Estimates, from a fitted model

For each compound: ML-estimated Debye temperature [kelvins]; ML-estimated average atomic volume [Å³]
Sr₂Ti₂Sb₂In (I4/mmm) is 215 27.1
In₀.₉Hg₀.₁ is 111 25.5
Hf3Sb0.1Ga0.9 is 254 20.4
Sn₀.₉₉Pb₀.₀₁ (I4₁/amd) is 197 27.4
NiBaGe₃ is 313 20.3
FeBaSbP₂O₇ is 337 14.67
Mo₂V₃ is 393 14.40
GaMg₃N₃ is 582 12.52